Surrogate-model predictions

ZrSiO4 (I41/amd), Mn_i-Si_i complex by ML-predicted HSE06 -> binding energy (positive if they attract) (Mn_i(+1) + Si_i(+4) → Mn_i–Si_i(+5)) -0.68 eV
theta-alumina, Si incorporated on the Al sublattice adjacent to an interstitial vanadium atom by surrogate HSE06 hybrid DFT -> pair binding energy (Si_Al′ + vanadiumᵢ′ ⇌ (Si_Al–vanadiumᵢ)′′, positive = bound) 1.32 eV
2H-AlN, first-neighbour pair formed by interstitial Ni and substitutional Ga on the Al site by ML-predicted HSE06 -> neutral complex dissociation energy 0.12 eV
Si-I, single Mn interstitial adjacent to P occupying one Si site by estimated HSE06 -> binding energy for P_Si(+1) + Mn_i(0) + e⁻ → P_Si–Mn_i(0) 0.38 eV
α-quartz SiO2, complex of aluminum at a silicon site and a zinc atom occupying a silicon site by estimated HSE06 -> binding energy associated with Al_Si(-1) + Zn_Si(-1) → Al_Si–Zn_Si(-2) -0.3 eV
hexagonal GeO2, vacancy of Ge next to interstitial Cl by surrogate HSE06 -> binding energy (positive if they attract) (v_Ge(-2) + Cl_i(-1) → v_Ge–Cl_i(-3)) 2.79 eV
wurtzite GaN, Na_Ga substitutional defect as a nearest neighbour of the As-on-N substitution by ML-estimated HSE06 -> binding energy, neutral complex from neutral partners 1.5 eV
monoclinic HfO2 (P21/c), complex of substitutional S on the O sublattice and interstitial Ni by ML-predicted HSE06 -> pair binding energy (S_O(+6) + Ni_i(+2) → S_O–Ni_i(+8)) -2.1 eV